Estimates for ideal, clean interfaces

ML-estimated r²SCAN+rVV10 gives P63/m PrBr3(10-10) on R-3m Ba2PCl(0001) an interface separation energy of 0.56 J m-2. ML-estimated r²SCAN+rVV10 gives ScAl₃(111) [Pm3̄m] covered by W(110) [Pm3̄n] an interface separation energy of 3.99 J m-2. ML-estimated r²SCAN+rVV10 gives Gd₂BiO₂(101) [I4/mmm] covered by MnPd(110) [P4/mmm] an interface separation energy of 1.9 J m-2. ML-estimated r²SCAN+rVV10 gives Cmcm InPO4(011) on F-43m BN(100) an interface separation energy of 2.17 J m-2. ML-estimated r²SCAN+rVV10 gives I4/mcm Ta2B(001) on Fm-3m Ag(100) an interface separation energy of 3.28 J m-2. ML-estimated r²SCAN+rVV10 predicts that In₂Ge₂O₇(110) [C2/m] covered by Pr₂O₂Te(101) [I4/mmm] has an interface separation energy of 1.17 J m-2. ML-estimated r²SCAN+rVV10 predicts that C2/c Pd5B2(100) on Pnma Ni2Ge(001) has an interface separation energy of 3.5 J m-2. ML-estimated r²SCAN+rVV10 gives Mg₂Sn(110) [Fm3̄m] covered by TmIn₃(100) [Pm3̄m] (remark: this method failed a lab check: work of separation) an interface separation energy of 1.37 J m-2. ML-estimated r²SCAN+rVV10 predicts that Fd-3m LaRh2(111) on P63/mmc Mg(10-10) has an interface separation energy of 2.19 J m-2. ML-estimated r²SCAN+rVV10 gives Cmcm InI(010) on I4/mcm Ba3SiO5(110) an interface separation energy of 0.87 J m-2. ML-estimated r²SCAN+rVV10 gives Ti₅Si₃(101̄0) [P6₃/mcm] covered by Y₂BiO₂(001) [I4/mmm] an interface separation energy of 2.52 J m-2. ML-estimated r²SCAN+rVV10 gives RuO₂(101) [P4₂/mnm] covered by Cu(100) [Fm3̄m] an interface separation energy of 1.95 J m-2. ML-estimated r²SCAN+rVV10 predicts that CdSnP₂(101) [I4̄2d] covered by NbRuSb(110) [F4̄3m] has an interface separation energy of 1.89 J m-2. ML-estimated r²SCAN+rVV10 predicts that CoSn₂(100) [I4/mcm] covered by Dy(0001) [P6₃/mmc] has an interface separation energy of 2.61 J m-2. ML-estimated r²SCAN+rVV10 predicts that RuTe₂(111) [Pa3̄] covered by Co(0001) [P6₃/mmc] (remark: this method failed a lab check: work of separation) has an interface separation energy of 2.05 J m-2. ML-estimated r²SCAN+rVV10 predicts that Mo(100) [Im3̄m] covered by ZrNi₃(0001) [P6₃/mmc] has an interface separation energy of 4.15 J m-2. ML-estimated r²SCAN+rVV10 gives PtP₂(100) [Pa3̄] covered by PbTiO₃(100) [Pm3̄m] an interface separation energy of 1.33 J m-2. ML-estimated r²SCAN+rVV10 gives Cu(110) [Fm3̄m] covered by V₃Sb(110) [Pm3̄n] an interface separation energy of 4.16 J m-2. ML-estimated r²SCAN+rVV10 predicts that RbDyS₂(101̄1) [R3̄m] covered by Zn(0001) [P6₃/mmc] (remark: this method failed a lab check: work of separation) has an interface separation energy of 0.57 J m-2. ML-estimated r²SCAN+rVV10 predicts that CdF₂(110) [Fm3̄m] covered by LiC(101) [Immm] has an interface separation energy of 1.23 J m-2. ML-estimated r²SCAN+rVV10 predicts that Pt₂Te₃(0001) [R3̄m] covered by ZrB₁₂(111) [Fm3̄m] has an interface separation energy of 1.02 J m-2. ML-estimated r²SCAN+rVV10 gives Cu(111) [Fm3̄m] covered by Pd₃Te₂(021) [Cmcm] an interface separation energy of 2.13 J m-2. ML-estimated r²SCAN+rVV10 predicts that Im-3m Fe(110) on I41/amd Sn(100) has an interface separation energy of 2.93 J m-2. ML-estimated r²SCAN+rVV10 predicts that P-3m1 Ti2O(01-11) on C2/m In2Ge2O7(110) (remark: this method failed a lab check: work of separation) has an interface separation energy of 3.11 J m-2.